Machine-learning estimates, not calculations

Compound	Case	Theory	Result
4H-SiC	Co interstitial in charge state +1	surrogate r2SCAN	long-range migration barrier 2.23 eV
HfO2	mobile interstitial I carrying total charge -1, polar orthorhombic	estimated r2SCAN	diffusion barrier 1.2 eV